| formula | method | remark | formation energy E_f [eV/atom] |
|---|---|---|---|
| Al₂O₃-SiO₂-Y₂O₃ glass (molar ratio 35.5:55.1:9.4) | ML-r²SCAN | a learned potential made the glass | -3.13 |
| amorphous La63Al24Si13 oxide | ML-r²SCAN | a learned potential made the glass | -3.46 |